Formula & Space group & Method & Remark & Result \\
\hline
Ga2InSm2(201) slab & P4/mbm & ML-DFT (r2SCAN) & - & work function Φ 3.76 eV \\
interface between Yb3Ge5 and β-Ga2O3(001) & - & ML-r2SCAN with HSE06 band edges & this method failed a lab check & electron Schottky barrier -0.02 eV \\